Surrogate-model predictions

Compound; Symmetry; System; Method; Binding energy (positive if they attract) (Sb_Ga(+2) + Ga_i(+1) → Sb_Ga–Ga_i(+3)) [eV]
wurtzite GaN; P63mc; single Ga interstitial next to substitutional Sb on the Ga site; estimated HSE06; -0.89